Properties predicted by machine learning for materials that may not exist.

With ML-HSE06 with spin–orbit coupling, we obtain for Si0.875Sn0.125/In0.75Al0.25P on Al0.5Ga0.5P(001) (remark: this method failed a lab check) a ΔE$_c$ (In$_{0.75}$Al$_{0.25}$P relative to Si$_{0.875}$Sn$_{0.125}$) of 0.35 eV.
Calculations on AuSn$_4$(010)/hexagonal CdS(10$\bar{1}$0), fit 3 with ML-r2SCAN+rVV10 (remark: this method failed a lab check) yield a work of separation of 0.57 J/m2.
With ML-DFT-r2SCAN, we obtain for the (010) surface of YHf$_2$N$_2$ (yttrium hafnium nitride) (space group Immm, No. 71) a workfunction of 2.88 eV.
Calculations on PdPtS4 (space group P-6) with ML-DFT-HSE06 yield an estimated band gap of 1.05 eV.